Machine-learning estimates, not calculations

[ML-r2SCAN+rVV10] fluorite-type PtIn2(110)/orthorhombic perovskite NaMgF3(001) interface (remark: this method failed a lab check: work of separation): work of separation = 0.41 J/m²
[ML-r2SCAN+rVV10] L12 VIr3(100)/antiperovskite K3OI(100) interface (remark: this method failed a lab check: work of separation): work of separation = 2.35 J/m²